A fitted model's guesses for materials that may not exist (not simulated directly)

palladium(111) on a beryllium oxide (11−20) substrate by ML-r2SCAN+rVV10 with HSE06 band edges => n-type Schottky barrier 5.73 eV
Fe-Co-P glass (31 at.% Co and 13 at.% P, balance Fe) by ML-r²SCAN (remark: a learned potential made the glass) => density ρ 7.67 g/cm3
Y3W2SbO12 (Pc) by ML-r²SCAN => B0 133 GPa
Ga4GeP2Te (I-42m), P(Ge) defect by ML-HSE06 (remark: further charges may be stable) => (+1/0) level relative to the valence band maximum 1.41 eV
nickel monoaluminide (110)/monolayer bismuth selenide junction by ML-r2SCAN+rVV10 with HSE06 band edges (remark: this method failed a lab check) => n-type Schottky barrier -0.71 eV
NaBiS2 (P41212) by ML-r2SCAN+rVV10 (remark: without LO-TO splitting) => highest phonon wavenumber at q = 0 (without LO–TO splitting) 267 cm⁻¹
TaSn2/InAlP2(001) interface by ML-r2SCAN with HSE06 band edges (remark: this method failed a lab check) => n-type Schottky barrier 1.21 eV
SrPb2Se3 (P2/m) by ML-HSE06 => estimated VBM–CBM gap 1.66 eV
NaCe3O8 (C2/m) by ML-r2SCAN+U (remark: without LO-TO splitting) => highest phonon wavenumber at q = 0 (without LO–TO splitting) 879 cm⁻¹
3C-AlN, aluminum vacancy diffusion, ion charge: 3, path: the easiest by ML-r2SCAN on a learned potential's paths => migration energy 2.34 eV
Al5Po6Te2 (R-3m), (01-12) surface by ML-BEEF-vdW, on RPBE's structures => H adsorption energy (BEEF-vdW) -0.11 eV
Im-3m K(111) on P-3m1 CaCd2As2(0001) by ML-r2SCAN+rVV10 with HSE06 band edges (remark: this method failed a lab check) => n-type Schottky barrier 0.26 eV
amorphous Zn0.7Zr0.3O1.3 on monolayer WSe2 by ML-r2SCAN with hybrid band edges (remark: a learned potential made the glass; this method failed a lab check) => conduction band offset ΔEc (positive if lower in WSe2) 0.65 eV
nickel arsenide/zinc selenide (001) interface by ML-r²SCAN => interfacial energy 1.05 J m⁻²
Ba2ZnCa (R3m), (0001) surface by ML-r²SCAN => r²SCAN ΔE_ads(Cl) -3.06 eV
CoPd3Te8 (C2/m), Te–Pd antisite pair, charge: 0 by ML-r²SCAN => total energy change on exchanging the positions of two nearby atoms 1.59 eV